Rough figures, taken from calculations and perturbed at random.

Approximate DFT-HSE06 predicts the transition level above valence band (+3/+2) for a vacancy–fluorine defect pair (V_O–F_O) in monoclinic HfO₂ to be 3.54 eV.
The approximate DFT-HSE06 result for the transition level above valence band (-1/-2) of a magnesium–carbon defect pair (Mg_Ga–C_O) in beta-Ga₂O₃ (C2/m, No. 12) is about 3.71 eV.
The predicted transition level above valence band (+1/0) for a fluorine–niobium defect pair (Fᵢ–Nb_Zr) in baddeleyite (ZrO₂) (remark: Nb_Zr–F_i can rearrange into a lower defect), using approximate DFT-HSE06, is 1.2 eV.
The approximate DFT-r2SCAN number for the transition level above valence band (0/-2) of a fluorine–chlorine defect pair (F_O–Cl_O) in α-Al₂O₃ is 6.8 eV.
Approximate DFT-HSE06 predicts the transition level above valence band (+3/+1) for a fluorine–carbon defect pair (Fᵢ–C_O) in alpha-quartz SiO₂ (remark: C_O–F_i(+3) can rearrange into a lower defect; C_O–F_i(+3) may not be converged; C_O–F_i can rearrange into a lower defect; the host may rearrange around C_O–F_i(+3)) to be 1.09 eV.
The transition level above valence band (-1/-2) that approximate DFT-r2SCAN assigns to a zinc–magnesium defect pair (Zn_Ga–Mg_Ga) in β-Ga₂O₃ is about 0.83 eV.
The value we adopt for the approximate PBE0 transition level above valence band (-1/-2) of Ti on Zr's site next to interstitial F in monoclinic ZrO2 (P21/c) (remark: Ti_Zr–F_i can rearrange into a lower defect) is 4.40 eV.
